Learned estimates of DFT results for materials that may not exist (not calculations).

an ML model of a dielectric-dependent hybrid+SOC predicts that a strontium titanate/La$_{0.5}$Bi$_{0.5}$Al$_{0.25}$Sc$_{0.75}$O$_{3}$ heterostructure, (001) orientation, at the in-plane lattice constant of K$_{0.5}$Ag$_{0.5}$NbO$_{3}$ (remark: this method failed a lab check) has a conduction band discontinuity ΔE$_{c}$ (positive if higher in La$_{0.5}$Bi$_{0.5}$Al$_{0.25}$Sc$_{0.75}$O$_{3}$) of 0.9 eV.

ML-r2SCAN+U gives NiCr2O7 (P-1) a conduction-band effective mass of 8 m₀.

ML-DFT-r2SCAN gives the Ba$_{3}$Ni/a-Al$_{2}$O$_{3}$ interface (remark: a learned potential made the glass; this method failed a lab check) an effective metal work function of 3.2 eV.

ML-r2SCAN, from the Fermi surface predicts that LiGeBe (Pmn2$_{1}$, orthorhombic) has a ⟨ħω_p⟩ of 5.4 eV.

ML-DFT-r2SCAN predicts that the Tl$_{3}$W/a-HfO$_{2}$ interface (remark: a learned potential made the glass; this method failed a lab check) has an effective metal work function of 3.9 eV.

ML-r2SCAN+rVV10 with HSE06 band edges predicts that the yttrium tantalate (−111)/cobalt(0001) interface has a φ$_{Bn}$ of 1.9 eV.

ML-r2SCAN+rVV10 gives SiBO$_{x}$N$_{y}$ glass (Si:B = 57:43, O:N = 50:50) (remark: a learned potential made the glass) a formation energy per atom (E$_{form}$) of -1.8 eV/atom.

ML-DFT-HSE06 predicts that Sr$_{5}$In$_{3}$S$_{12}$(S$_{2}$) (P6$_{3}$/m, hexagonal) has an estimated energy gap of 1.3 eV.

ML-r2SCAN+rVV10 gives the (010) surface of CdBr2Cl3 (P-1) (from the bulk band edges) an ionization energy of 6.8 eV.

ML-DFT-r2SCAN predicts that the TiNi$_{2}$Ga/SiGe(110) metal-semiconductor junction has an interface energy of 0.5 J m⁻².

ML-r2SCAN with HSE06 band edges predicts that the TiRe/indium phosphide (100) metal-semiconductor junction (remark: this method failed a lab check) has a φ$_{Bn}$ of 0.3 eV.

ML-PBE0 gives BaSr7Ga4P4O24 (P-43m) (remark: without LO-TO splitting) a highest optical phonon frequency at Γ of 962 cm⁻¹.

ML-DFT-r2SCAN gives ZrGa2Al (I4/mmm) an estimated energy gap of 0.0 eV.

ML-DFT (LDA) predicts that CaHf$_{15}$C$_{8}$N$_{8}$ (P1, triclinic) has an incompressibility of 265 GPa.

ML-r2SCAN with HSE06 band edges gives substitutional Ni on the Ca site in Ca$_{3}$MgPtO$_{6}$ (R-3c, rhombohedral) (remark: further charges may be stable) a (0/-1) defect level above the top of the valence band of 3.1 eV.

ML-r2SCAN+rVV10 predicts that dilute-limit Ge incorporation in Bi (R-3m, rhombohedral) has a solution energy relative to the elemental solute of 0.7 eV.

ML-HSE06+SOC gives an AlGaAs (87.5% Al)/Zn$_{0.375}$Cd$_{0.5}$Mg$_{0.125}$Se heterostructure, (001) orientation, at the in-plane lattice constant of GaAs (remark: this method failed a lab check) a valence band discontinuity ΔE$_{v}$ (positive if higher in Al$_{0.875}$Ga$_{0.125}$As) of 0.5 eV.

ML-DFT-r2SCAN gives Ag$_{9}$BiS$_{6}$ (P1, triclinic) an incompressibility of 44 GPa.

ML-DFT-r2SCAN predicts that amorphous Ba67Al17Sn16 oxide (remark: a learned potential made the glass) has a total dielectric constant (electronic + ionic) of 15.

an ML model of a learned potential predicts that Ge$_{0.28}$Si$_{0.06}$Sb$_{0.05}$Te$_{0.15}$Se$_{0.46}$ glass has a mass density (ρ) of 4.5 g/cm^3.

ML-DFT-r2SCAN predicts that the (01-11) Na$_{3}$AlNi$_{3}$P$_{2}$Pt$_{9}$ surface (P-3m1, trigonal) has an electron work function of 4.2 eV.

ML-r2SCAN+rVV10 gives arsenic(0001)/single-layer bismuth oxybromide a rigid work of separation of 0.2 J m⁻².

ML-HSE06+SOC predicts that a CdMgSe (50% Cd)/ZnCdSe (50% Zn) heterostructure, (001) orientation, at the in-plane lattice constant of InP (remark: this method failed a lab check) has a valence band discontinuity ΔE$_{v}$ (positive if higher in Cd$_{0.5}$Mg$_{0.5}$Se) of -0.3 eV.

ML-DFT-r2SCAN gives Y3AsO7 (P-6m2) a static dielectric constant ε$_{0}$ of 16.

ML-HSE06+SOC gives an In$_{0.1875}$Al$_{0.125}$Ga$_{0.6875}$P/AlGaAs (93.75% Al) heterostructure, (001) orientation, at the in-plane lattice constant of GaAs (remark: this method failed a lab check) a valence band discontinuity ΔE$_{v}$ (positive if higher in In$_{0.1875}$Al$_{0.125}$Ga$_{0.6875}$P) of 0.1 eV.

ML-DFT-HSE06 gives the (131) CsTbHgTe$_{3}$ surface (Cmcm, orthorhombic) (from the bulk band edges) (remark: 4f levels left out) an ionization energy of 4.8 eV.

ML-r2SCANh predicts that AlGe$_{8}$As (R3m, rhombohedral) has a static dielectric constant ε$_{0}$ of 14.

ML-r2SCAN+rVV10 predicts that ordered K$_{0.8}$Rb$_{0.2}$Br (Immm, orthorhombic) has a hole mass of 2.8 m₀.

ML-r2SCAN+rVV10 with HSE06 band edges predicts that the LaMg$_{3}$(100)/cubic zinc sulfide (111)A interface (remark: this method failed a lab check) has a φ$_{Bn}$ of 1.1 eV.

ML-r2SCAN with HSE06's shift predicts that Si$_{0.12}$Sb$_{0.17}$Se$_{0.63}$S$_{0.08}$ glass (remark: a learned potential made the glass; this method failed a lab check) has an estimated band gap energy by the Tauc method of 1.6 eV.

ML-DFT-r2SCAN gives the (110) ThSiC$_{2}$ surface (I-42d, tetragonal) a surface formation energy of 1.3 J m⁻².

ML-r2SCAN+rVV10 gives the (010) Sb$_{2}$OSe$_{2}$ surface (Pnma, orthorhombic) a surface formation energy of 0.3 J m⁻².